Surrogate-model predictions

TiGa3(001) on top of TmMg(100); ML-predicted r2SCAN+rVV10; ideal work of separation (W_sep) 3.2 J/m²
Pnma AlO2H(100) on P63/mmc SrAgP(10-10); ML-predicted r2SCAN+rVV10; ideal work of separation (W_sep) 0.4 J/m²